Surrogate-model predictions

estimated r2SCAN+rVV10 gives iridium monosilicide (011) deposited on LaRu₂(100) an ideal work of separation (W_sep) of 3.55 J/m2. estimated r2SCAN+rVV10 predicts that Imm2 Cu2SnTe3(121) on R-3m Bi2Te2Se(0001) (remark: this method failed a lab check: work of separation) has an ideal work of separation (W_sep) of 0.26 J/m2. estimated r2SCAN+rVV10 predicts that Fm-3m Ag(100) on Cmce Ta3I7(001) (remark: this method failed a lab check: work of separation) has an ideal work of separation (W_sep) of 0.47 J/m2.